Estimates, from a fitted model

For each compound: ML-estimated Debye temperature [K]; ML-estimated coefficient of linear thermal expansion [ppm/°C]
CdPt3Ru: 266 9.6
BaCuEr: 139 17.5
FeAg: 276 17.5
AgMnP: 288 15.9
CeNiSi: 265 11.7
ZrSb: 300 10.5
Mn3Si2S6: 287 12.4
SrSi4 (Cmcm): 425 11.2
LuCr6Si6: 616 11.4
Yb8NiIn3: 167 19.5
Tm2Sb3Pd: 219 13.3
CsNiP: 193 22.8
Pr2Mo3B6: 506 6.7
SrBeCuSbF3: 297 17.3
Ti0.852Nb0.2261Gd0.0119Al0.91: 499 10.2
orthorhombic LaNSb (#62): 231 12.6
V1.7P0.3O5: 469 12.0
PrInNi: 225 14.7
CuIr2Te3.74S0.26: 160 10.2
Nd2Pt2.4Cd0.6: 196 12.1
Rb8Ag10Fe: 118 36.6
CaCo4P3: 474 11.9
LuLi2: 194 27.9
YPb: 210 14.3